# Approximate values from a learned model for materials that may not exist

When FeY<sub>2</sub>TaS<sub>6</sub> (No. 149) is calculated with ML-r2SCAN+rVV10, the lead of parallel spins over the best other order is -24 meV per magnetic atom.
When V3MoSe4 (P-42m) is calculated with ML-HSE06, the lead of parallel spins over the best other order is -58 meV per magnetic atom.
When Ga<sub>2</sub>NiGeO<sub>6</sub> (No. 29) is calculated with ML-r2SCAN+U, the lead of parallel spins over the best other order is -5 meV per magnetic atom.
We ran ML-HSE06 on TiNiTa2O8 (Imm2) and found that its lead of parallel spins over the best other order is -3 meV per magnetic atom.
We ran ML-r2SCAN+U+rVV10 on Ba<sub>4</sub>ZnScAcMoO<sub>12</sub> (No. 123) and found that its lead of parallel spins over the best other order is -4 meV per magnetic atom.
When Mn<sub>2</sub>Ti<sub>3</sub>O<sub>8</sub> (No. 12) is calculated with ML-HSE06, the lead of parallel spins over the best other order is -5 meV per magnetic atom.
We ran ML-r2SCAN+U on NaY<sub>2</sub>VO<sub>6</sub> (No. 2) and found that its lead of parallel spins over the best other order is -1 meV per magnetic atom.
When Ba<sub>2</sub>Cu(SO<sub>3</sub>)<sub>3</sub> (No. 2) is calculated with ML-r2SCAN+U, the lead of parallel spins over the best other order is -3 meV per magnetic atom.